Surrogate-model predictions

Calculations on C2/c SrGa4O7(100) on Ibam SiSe2(100) with surrogate r2SCAN+rVV10 yield a work of separation per unit area of 0.31 J/m². Calculations on platinum diarsenide (100) (Pa-3)/silicon(100) (Fd-3m) with surrogate r2SCAN+rVV10 yield a work of separation per unit area of 2 J/m². With surrogate r2SCAN+rVV10, we obtain for CoGa3(001) (P4_2/mnm)/germanium telluride (100) (Fm-3m) (remark: this method failed a lab check: work of separation) a work of separation per unit area of 1.57 J/m². With surrogate r2SCAN+rVV10, we obtain for strontium fluoride (110) (Fm-3m)/cesium lead bromide (010) (Pnma) a work of separation per unit area of 0.5 J/m². Calculations on LuRh2(111) (Fd-3m)/barium carbonate (100) (Pnma) with surrogate r2SCAN+rVV10 (remark: this method failed a lab check: work of separation) yield a work of separation per unit area of 1.44 J/m². With surrogate r2SCAN+rVV10, we obtain for CaZn2As2(0001) (P-3m1)/calcium sulfate (001) (Cmcm) a work of separation per unit area of 0.36 J/m². With surrogate r2SCAN+rVV10, we obtain for copper tantalum telluride (110) (P-43m)/PZT 50/50 (100) (I4mm) [perovskite (110)] a work of separation per unit area of 0.84 J/m². Calculations on NbIr(101) (P4/mmm)/MgB9N(0001) (R-3m) with surrogate r2SCAN+rVV10 (remark: this method failed a lab check: work of separation) yield a work of separation per unit area of 5 J/m².